{"formula": "tetragonal Ni3P(100)/hexagonal BN(0001) Schottky contact", "xc": "ML-r2SCAN+rVV10 with HSE06 band edges", "remark": "this method failed a lab check", "electron barrier [eV]": 2.71}
{"formula": "CaZn(CrO4)2", "sg": "P3m1", "xc": "ML-r2SCAN", "energy of formation [eV per atom]": -2.09}
{"formula": "bilayer SiAs2", "xc": "ML-r2SCAN+rVV10", "remark": "this method failed a lab check", "work of separation [J/m²]": 0.291}
{"formula": "CdP2", "sg": "P43212", "case": "O_P", "xc": "ML-HSE06", "remark": "further charges may be stable", "transition level above valence band (0/-1) [eV]": 1.22}
{"formula": "body-centered tetragonal In", "case": "dilute solid solution of zirconium", "xc": "ML-r2SCAN", "heat of solution from its element [eV]": -0.50}
{"formula": "Ba2ZrIn", "sg": "Fm-3m", "xc": "ML-r2SCAN", "resistivity at 300 K [μΩ cm]": 122}
{"formula": "Cs2Ge2Se5", "sg": "C2/c", "case": "(100) facet", "xc": "ML-r2SCAN+rVV10", "ionization potential [eV]": 5.02}
{"formula": "1L-SnSe/Ga(010)", "xc": "ML-r2SCAN+rVV10 with HSE06 band edges", "remark": "this method failed a lab check", "electron barrier [eV]": 0.71}
{"formula": "double-layer CoSe3", "xc": "ML-r2SCAN+rVV10", "remark": "this method failed a lab check", "work of separation [J/m²]": 0.583}
{"formula": "amorphous Si71Al29 oxynitride with 14% N", "xc": "ML-r2SCAN with HSE06's shift", "remark": "a learned potential made the glass; this method failed a lab check", "estimated Tauc gap [eV]": 6.05}
{"formula": "RbKGeV2O7", "sg": "P42/mnm", "xc": "ML-r2SCAN+U", "bulk modulus [GPa]": 51.5}
{"formula": "LiZr2N3", "sg": "I4/mmm", "case": "neutral v_N, N-rich regime", "xc": "ML-r2SCAN", "defect formation energy [eV]": 2.85}
{"formula": "Rb2CaTa2O7", "sg": "Cm", "xc": "ML-r2SCAN", "hole mass [m_e]": 3.6}
{"formula": "a-S45Ga22Te22Sb11", "xc": "ML-r2SCAN+D3", "remark": "a learned potential made the glass", "estimated gap without tail states [eV]": 1.39}
{"formula": "BaSc5SnO7", "sg": "P-3m1", "xc": "ML-r2SCAN", "bulk modulus [GPa]": 130}
{"formula": "Cs2NdLaSe2O2", "sg": "Pm", "xc": "ML-r2SCAN+rVV10", "bulk modulus [GPa]": 41.2}
{"formula": "Ag2CuF4", "sg": "Cmmm", "case": "(151) surface", "xc": "an ML model of the study of adsorption in HSE06 (starting from r2SCAN's structures)", "adsorption energy of OH by HSE06 [eV]": 1.62}
{"formula": "BiSc7Se12", "sg": "C2/m", "xc": "ML-r2SCAN+rVV10", "bulk modulus [GPa]": 51.1}
{"formula": "ScTi2Si6", "sg": "Pmmn", "case": "(112) surface", "xc": "ML-PBEsol", "surface energy [J/m²]": 1.76}
{"formula": "Rb2Ti6O13", "sg": "C2/m", "case": "(010) facet, from the bulk band edges", "xc": "ML-HSE06", "ionization potential [eV]": 7.14}
{"formula": "Pr3YSc4O12", "sg": "Pmma", "xc": "ML-r2SCAN", "mean linear thermal expansion at 300 K [ppm/K]": 8.3}
{"formula": "ZrPt2Ni9", "sg": "R-3m", "xc": "ML-r2SCAN", "remark": "without LO-TO splitting", "top optical phonon [cm⁻¹]": 316}
{"formula": "SrPtAuIn5", "sg": "Imm2", "xc": "ML-r2SCAN", "energy of formation [eV per atom]": -0.53}
{"formula": "CsNa2CrO4", "sg": "I-42m", "xc": "ML-r2SCAN+U", "energy of formation [eV per atom]": -1.96}
{"formula": "Ni(111)/SnO(001)", "xc": "ML-r2SCAN+rVV10 with HSE06 band edges", "electron barrier [eV]": -0.21}
{"formula": "Cs2ReBrCl5", "sg": "I41/amd", "case": "(110) facet", "xc": "ML-r2SCAN", "surface energy [J/m²]": 0.12}
{"formula": "CuGa10N8", "sg": "C2/m", "xc": "ML-HSE06", "estimated band gap [eV]": 0.06}
{"formula": "cubic PtIn2(111)/cubic La(100), lattice match 2", "xc": "ML-r2SCAN+rVV10", "remark": "this method failed a lab check", "work of separation [J/m²]": 2.21}
{"formula": "Mn6AlGe", "sg": "P4/mmm", "xc": "ML-r2SCAN", "bulk modulus [GPa]": 90}
{"formula": "a-Ta2O5-GeO2-TiO2 (28.8 mol% GeO2 and 11.2 mol% TiO2, balance Ta2O5)", "xc": "ML-r2SCAN with HSE06's shift", "remark": "a learned potential made the glass; this method failed a lab check", "estimated Tauc gap [eV]": 4.65}
{"formula": "Mg2Ga3Al3", "sg": "Pmmm", "case": "(112) facet", "xc": "ML-r2SCAN", "work function [eV]": 3.97}
{"formula": "MgPd2Ag", "sg": "I4/mmm", "xc": "ML-r2SCAN", "estimated band gap [eV]": 0.00}